Within ML-r²SCAN+rVV10, δ-MoN-type MoN (10−10) with a NiAl (110) overlayer is found to have a film–substrate separation of 1.7 angstrom.
rhenium diboride-type ReB2 (10−10) with a CuPd (110) overlayer was studied in ML-r²SCAN+rVV10, where its film–substrate separation equals 1.9 angstrom.
Ti(0001) on Sn-ended Zr2SnC(0001) (211 MAX structure) was studied in ML-r²SCAN+rVV10, where its film–substrate separation equals 2.4 angstrom.
N-terminated ε-Fe2N-type Ta2N (11−21) with an Al (111) overlayer was studied in ML-r²SCAN+rVV10, where its film–substrate separation equals 1.4 angstrom.
W-terminated CuAl2-type W2B (001) with a Sb (0001) overlayer was studied in ML-r²SCAN+rVV10, where its film–substrate separation equals 2.2 angstrom.
Ce(111) on ZnWO4(010) (wolframite structure) was studied in ML-r²SCAN+rVV10, where its film–substrate separation equals 1.6 angstrom.
Within ML-r²SCAN+rVV10, Ti-terminated 211 MAX-type Ti2GaC (0001) with a Sn (100) overlayer is found to have a film–substrate separation of 2.3 angstrom.
Within ML-r²SCAN+rVV10, X1 oxyorthosilicate-type La2SiO5 (100) with a NiAl (110) overlayer is found to have a film–substrate separation of 2.3 angstrom.
Within ML-r²SCAN+rVV10, B-terminated CuAl2-type Mo2B (001) with a Zr (0001) overlayer is found to have a film–substrate separation of 1.6 angstrom.
W(110) on KMgF3(110) (cubic perovskite structure) was studied in ML-r²SCAN+rVV10, where its film–substrate separation equals 2.1 angstrom.
Within ML-r²SCAN+rVV10, fluorite-type SrF2 (111) with an Au (001) overlayer is found to have a film–substrate separation of 2.6 angstrom.
ζ-Fe2N-type Mo2C (110) with a Mg (0001) overlayer was studied in ML-r²SCAN+rVV10, where its film–substrate separation equals 1.7 angstrom.
Ni(001) on Ta2O5(111) (B-type pentoxide structure) was studied in ML-r²SCAN+rVV10, where its film–substrate separation equals 1.5 angstrom.
rock salt-type KBr (001) with a Pb (001) overlayer was studied in ML-r²SCAN+rVV10, where its film–substrate separation equals 3.7 angstrom.
Sr-terminated cubic perovskite-type SrMoO3 (001) with a CuPd (110) overlayer was studied in ML-r²SCAN+rVV10, where its film–substrate separation equals 2.8 angstrom.
Within ML-r²SCAN+rVV10, ThH2-type Pt2Si (100) with a CuZn (110) overlayer is found to have a film–substrate separation of 2.1 angstrom.
ζ-Fe2N-type Mo2C (111) with a Pd (001) overlayer was studied in ML-r²SCAN+rVV10, where its film–substrate separation equals 1.4 angstrom.
olivine-type Mg2SiO4 (100) with a Ni (001) overlayer was studied in ML-r²SCAN+rVV10, where its film–substrate separation equals 2.0 angstrom.
Ni(111) on Al-ended Ti3AlC2(0001) (312 MAX structure) was studied in ML-r²SCAN+rVV10, where its film–substrate separation equals 1.9 angstrom.
Within ML-r²SCAN+rVV10, Ti-terminated aluminium diboride-type TiB2 (0001) with a Cr (110) overlayer is found to have a film–substrate separation of 2.4 angstrom.
rock salt-type MgO (001) with a Cu (001) overlayer was studied in ML-r²SCAN+rVV10, where its film–substrate separation equals 2.5 angstrom.
BaO-terminated cubic perovskite-type BaZrO3 (001) with a CoAl (110) overlayer was studied in ML-r²SCAN+rVV10, where its film–substrate separation equals 2.6 angstrom.
V-terminated 211 MAX-type V2AlC (0001) with a Pt (001) overlayer was studied in ML-r²SCAN+rVV10, where its film–substrate separation equals 2.0 angstrom.
RuAl(110) on Ta2Si(101) (CuAl2 structure) was studied in ML-r²SCAN+rVV10, where its film–substrate separation equals 2.0 angstrom.
Ga2O3 (11−20) (corundum type) with a Co (0001) overlayer was studied in ML-r²SCAN+rVV10, where its film–substrate separation equals 1.5 angstrom.
Within ML-r²SCAN+rVV10, rock salt-type VN (001) with a Sn (100) overlayer is found to have a film–substrate separation of 2.7 angstrom.
Pb(111) on BeAl2O4(101) (olivine structure) was studied in ML-r²SCAN+rVV10, where its film–substrate separation equals 2.0 angstrom.
Ga2O3 (0001) (corundum type) with a Ni (111) overlayer was studied in ML-r²SCAN+rVV10, where its film–substrate separation equals 2.0 angstrom.
Co-terminated FeSi-type CoSi (111) with a Ga (010) overlayer was studied in ML-r²SCAN+rVV10, where its film–substrate separation equals 1.3 angstrom.
MnP-type NiGe (011) with a Ca (111) overlayer was studied in ML-r²SCAN+rVV10, where its film–substrate separation equals 1.7 angstrom.
K(110) on C-ended WC(0001) (tungsten carbide structure) was studied in ML-r²SCAN+rVV10, where its film–substrate separation equals 2.1 angstrom.